crystal; symmetry; case; theory; remark; result
LaMgB3O7; Cmme; at 300 K; ML-r²SCAN+U; -; median group velocity of heat-carrying phonons 4.0 km/s
Mn2RhSe6 (manganese rhodium selenide); P42/mnm; -; ML-DFT (r2SCAN); -; paramagnetic Curie temperature θp 215 K
TaVMn2; P4/mmm; -; ML-DFT (r2SCAN); -; r.m.s. Fermi speed 6.4 ×10⁵ m/s
Y2O2Te; I4/mmm; -; ML-DFT (r2SCAN); -; transverse acoustic velocity 2.7 km/s
MgMnTa2F8; C2/m; -; ML-r²SCAN+U; -; average phonon frequency ⟨ω⟩ 268 1/cm
Sr4Pd2In3 intermetallic; C2/m; -; ML-DFT (r2SCAN); -; θD 182 K
CaIn2S4 (calcium indium sulfide); Cccm; manganese dopant on an indium site (Mn_In); ML-r²SCAN with HSE06 band edges; further charges may be stable; acceptor level (0/-) below Ec 2.1 eV
TiMoSb; Cm; -; ML-DFT (r2SCAN); -; N(EF) with SOC 0.37 per eV per atom
Nb2TiTe6; C2/m; -; ML-r²SCAN+rVV10; -; C44 28 GPa
Ir2Te3S; P63mc; -; ML-r²SCAN+rVV10; -; net magnetization 0.00 μB per atom
YZn2Sn intermetallic; P4/mmm; -; ML-DFT (r2SCAN); -; visible light transmission (VLT) through a 10 nm film 14 %
MgBeAl3BO8; Pmn21; -; ML-DFT (r2SCAN); -; energy separation ΔE to the next valence band 0.00 eV